Surrogate-model predictions

compound	method	remark	work of separation [J/m2]
Mo2B(001)/YNi2(100) stack	ML-estimated r2SCAN+rVV10	-	4.3
ZrH2(101)/GdTaO4(010) stack	ML-estimated r2SCAN+rVV10	this method failed a lab check: work of separation	1.22
Pd2B(101)/tetragonal PbTiO3(210) stack	ML-estimated r2SCAN+rVV10	this method failed a lab check: work of separation	1.19
Pm-3m MgAu(111) on P-3m1 Co2AlSi2(0001)	ML-estimated r2SCAN+rVV10	-	2.17